Surrogate-model predictions

According to ML-predicted r²SCAN+rVV10, I-43m Pd16S7(110) on C2/m SrBi2O4(100) (remark: this method failed a lab check: work of separation) has a work of separation of 0.91 J/m².

According to ML-predicted r²SCAN+rVV10, monoclinic Ni$_{3}$Sn$_{4}$(20-1) deposited on monoclinic Nb$_{6}$C$_{5}$(110) has a work of separation of 2.92 J/m².

At the ML-predicted r²SCAN+rVV10 level, CaCu5-type ThIr$_{5}$(0001) deposited on hexagonal BeO(10-10) (remark: this method failed a lab check: work of separation) shows a work of separation of 1.63 J/m².

At the ML-predicted r²SCAN+rVV10 level, β′-TaRu(101) deposited on hcp Lu(0001) shows a work of separation of 3.79 J/m².

According to ML-predicted r²SCAN+rVV10, P63/mmc Sr(0001) on R-3m PdCoO2(01-15) has a work of separation of 2.97 J/m².

According to ML-predicted r²SCAN+rVV10, hexagonal BeO(10-10) deposited on cubic SrS(100) has a work of separation of 1.21 J/m².

According to ML-predicted r²SCAN+rVV10, P4/mmm MnIr(110) on Fm-3m Ir(100) has a work of separation of 5.64 J/m².

According to ML-predicted r²SCAN+rVV10, P63/mmc Sc2O2S(0001) on R-3 SbI3(0001) has a work of separation of 0.25 J/m².

At the ML-predicted r²SCAN+rVV10 level, tetragonal TiH$_{2}$(101) deposited on hexagonal Zr$_{5}$Al$_{3}$C(0001) shows a work of separation of 2.52 J/m².

At the ML-predicted r²SCAN+rVV10 level, cubic TiN(100) deposited on cubic Si(110) (remark: this method failed a lab check: work of separation) shows a work of separation of 1.45 J/m².

At the ML-predicted r²SCAN+rVV10 level, antifluorite Li$_{2}$O(111) deposited on scheelite-type CaZnF$_{4}$(101) shows a work of separation of 0.9 J/m².

According to ML-predicted r²SCAN+rVV10, cubic LaS(100) deposited on anti-ThCr2Si2-type La$_{2}$BiO$_{2}$(101) has a work of separation of 1.17 J/m².

At the ML-predicted r²SCAN+rVV10 level, hexagonal Be(0001) deposited on cubic La(100) shows a work of separation of 2.57 J/m².

According to ML-predicted r²SCAN+rVV10, monoclinic Mg$_{3}$P$_{2}$O$_{8}$(011) deposited on cubic ZrO$_{2}$(110) has a work of separation of 1.07 J/m².

At the ML-predicted r²SCAN+rVV10 level, cubic InAs(110) deposited on rhombohedral NaInSe$_{2}$(10-14) shows a work of separation of 0.47 J/m².

At the ML-predicted r²SCAN+rVV10 level, Os(0001) on top of HfSi$_{2}$(111) (C49 structure) (remark: this method has passed no lab check, and failed one on pairs that react) shows a work of separation of 4.47 J/m².

At the ML-predicted r²SCAN+rVV10 level, hexagonal GaN(11-20) deposited on orthorhombic Bi$_{2}$TeO$_{6}$(010) shows a work of separation of 2.68 J/m².

According to ML-predicted r²SCAN+rVV10, rhombohedral Zr$_{3}$O(0001) deposited on cubic Ir(100) has a work of separation of 6.42 J/m².

According to ML-predicted r²SCAN+rVV10, Fm-3m Rh(100) on Fm-3m NiO(100) (remark: this method failed a lab check: work of separation) has a work of separation of 1.7 J/m².

According to ML-predicted r²SCAN+rVV10, R-3m RbNdSe2(10-14) on P63/mmc Na3P(10-10) has a work of separation of 0.46 J/m².

According to ML-predicted r²SCAN+rVV10, tetragonal CaMoO$_{4}$(001) deposited on orthorhombic K$_{2}$PtS$_{2}$(001) has a work of separation of 0.41 J/m².

At the ML-predicted r²SCAN+rVV10 level, Fm-3m PaN(111) on Pm-3m TmAu(110) shows a work of separation of 2.71 J/m².

According to ML-predicted r²SCAN+rVV10, hexagonal NiAs(10-10) deposited on orthorhombic V$_{2}$MoO$_{8}$(010) (remark: this method failed a lab check: work of separation) has a work of separation of 0.82 J/m².

According to ML-predicted r²SCAN+rVV10, fcc Th(111) deposited on rhombohedral RbNdS$_{2}$(0001) (remark: this method failed a lab check: work of separation) has a work of separation of 0.21 J/m².